Estimates, from a fitted model

For each compound: ML-estimated energy gap [eV]; ML-estimated formation enthalpy [eV atom⁻¹]; ML-estimated bulk modulus B [GPa]; ML-estimated mean atomic volume [Å³]
K0.8Fe1.6S0.1Se1.9 is 0.58, -0.73, 23.3, 23.8
BaCs2GeSe4 is 2.70, -1.38, 19.3, 35.7
Cu2P6.25Si0.75 is 1.50, -0.22, 92, 16.86
HORb3 is 2.98, -0.87, 15.0, 28.3
Ga3HgTe5 is 1.31, -0.40, 33.1, 30.6
FeCr1.96Tm0.04Se4 is 0.51, -0.62, 65, 18.99
Ca0.38Eu0.001Mg1.619Si2O6 is 7.92, -3.25, 124, 10.75
ScSr6ClO7 is 5.16, -3.24, 86, 17.48
Sr2Mn4SiO10 is 2.01, -2.60, 123, 11.74
P21/m Gd3In5S12 is 1.72, -1.33, 69, 22.3
Ag3Nb2AsSe11 is 1.14, -0.42, 29.8, 24.3
EuAg2GeSe4 is 1.76, -0.79, 40.2, 25.2
As2Ge2O3Te2 is 1.47, -0.83, 34.9, 20.9
P4/ncc Y2ZnO4 is 4.67, -3.32, 133, 14.09
Fm-3m Pb0.58Sr0.42Se is 1.35, -1.24, 44.4, 29.8
Zn3Cr6As2S17 is 1.17, -0.76, 63, 18.87
AsI2.7Pd0.3 is 1.72, -0.21, 13.5, 36.7
Ce3W2O10 is 2.24, -3.16, 130, 13.71
KGaAs2S7 is 2.48, -0.51, 18.2, 24.9
Cd2GeSe4 is 1.83, -0.56, 38.9, 26.4
KCdSiB3O8 is 4.98, -2.59, 62, 11.76
P2GeS6 is 2.78, -0.33, 14.3, 24.5
BaScC4N7 is 3.96, -0.56, 61, 14.06
Rb3Er(AsO4)2 is 5.24, -2.33, 49.1, 17.11